Learned estimates of DFT results for possibly hypothetical materials:

[ML-r2SCAN and HSE06] TiB4O2N4 (P-1): electronic permittivity = 4.43
[ML-r²SCAN] CsBa2CaZn4P5 (R3m): static dielectric constant = 17.7
[ML-r²SCAN] GdAl(BO3)2 (Ibam): static dielectric constant = 10.1
[ML-r²SCAN] ZrNbMo (Pmc21): plasma frequency = 4.42 eV
[ML-HSE06] CrMnO3 (R-3): electronic permittivity = 6.34
[ML-r²SCAN] Fe3Ge/CdTe (001) Schottky junction: interface energy = 1.98 J/m²
[ML-r2SCAN+rVV10] LiCO3·3H2O (Cmcm): mean electron effective mass = 3.8 m_e
[ML-HSE06] Ba5SiO4I6 (C2/c), (10-1) surface, from the bulk band edges: ionization energy = 6.16 eV